* Ru2 Sr1 [P6/mmm]: ML-PBEsol intrinsic resistivity at 300 K 24.7 micro-ohm cm
* Pnma LaRhO3(110) on P-3m1 Rb2PtC2(10-10): ML-r²SCAN+rVV10 with HSE06 band edges valence-band offset (LaRhO₃ minus Rb₂PtC₂) -0.55 eV
* interface of SiSn (Sn fraction 0.0625) with Si₀.₀₆₂₅Ge₀.₈₄₃₇₅Sn₀.₀₉₃₇₅ (substrate: Si₀.₂₅Ge₀.₇₅(001)): ML-HSE06 with spin–orbit coupling (remark: this method failed a lab check) valence-band offset (Si₀.₉₃₇₅Sn₀.₀₆₂₅ minus Si₀.₀₆₂₅Ge₀.₈₄₃₇₅Sn₀.₀₉₃₇₅) -0.73 eV
* Ni4Al3Ge [Im-3m]: ML-r²SCAN estimated electronic band gap 0.00 eV
* Al2 Fe3 La1 [P6/mmm], (303̄1) slab: ML-r²SCAN E_vac − EF 3.51 eV
* Na2Hg9Sb2Se5S8 [P-1], (-111) surface, from the bulk band edges: ML-r²SCAN+rVV10 ionization energy 5.68 eV
* distrontium silicide [Pnma], point defect La_{Sr}: ML-r²SCAN with HSE06 band edges (remark: further charges may be stable) (0/+1) donor level above the valence band 0.80 eV
* Al₃Sc(111) in contact with N-terminated TaN(101̄2) (tungsten carbide type): ML-r²SCAN+rVV10 (remark: this method failed a lab check) interfacial work of separation 2.54 J m-2
* O13 P1 Pb4 Pt2 Ta1 [C2], temperature: 300: ML-r²SCAN isotopically pure average lattice thermal conductivity at 300 K (r2SCAN, BTE) 1.09 W/m·K
* interface of NaTaO₃ with K₀.₅Ag₀.₅TaO₃ (substrate: GdScO₃(001)): an ML model of a dielectric-dependent hybrid with spin–orbit coupling (remark: this method failed a lab check) valence-band offset (NaTaO₃ minus K₀.₅Ag₀.₅TaO₃) -0.34 eV
* monolayer Bi2Se3 on ZrSiSe: ML-r²SCAN+rVV10 with HSE06 band edges (remark: this method failed a lab check) φBn -0.42 eV
* mercury [Fm3̄m], dilute limit of Ga doping: ML-r²SCAN impurity solution energy relative to its pure element 0.24 eV